Predictions of a model fitted to DFT for real and hypothetical materials (not simulated directly):

With ML-DD-RSH-CAM with spin-orbit coupling, we obtain for GdAlTiO5 (space group Fdd2) an estimated VBM–CBM gap of 6.0 eV. With ML-r²SCAN, we obtain for CaBa2O3 (space group Fddd) an estimated VBM–CBM gap of 2.7 eV.